- amorphous Se0.57As0.3Si0.13: ML-r2SCAN+D3 (remark: a learned potential made the glass) predicted E_g excluding tail states 1.9 eV